Calculated results with some random noise added

approximate HSE run on β-Ga2O3 in C2/m, Hf on Ga's site next to Zn on Ga's site finished: pair binding energy (> 0 is attractive) for Fermi energy at mid-gap = 0.65 eV